Surrogate-model predictions for possibly hypothetical materials

[ML-r²SCAN with HSE06's shift] Ag–Sr–Ta glass (57 at.% Ag, 24 at.% Sr and 19 at.% Ta) (remark: a learned potential made the glass; this method failed a lab check): predicted band gap energy by the Tauc method = 2.0 eV
[ML-DFT (r2SCAN)] a-SiO₂/a-HfO₂ heterostructure with a ternary oxide interlayer of 50 cation% C and 50 cation% V (remark: a learned potential made the glass; this method failed a lab check; the HfO2 is largely crystalline): threshold voltage shift = -0.36 V
[ML-DFT (r2SCAN)] amorphous As79Al14Mg7 oxide (remark: a learned potential made the glass): predicted electronic gap counting tail states = 3.3 eV
[ML-r²SCAN+rVV10] amorphous Zn-In-O (cation ratio Zn:In = 53:47) (remark: a learned potential made the glass): ΔE_f = -1.7 eV/atom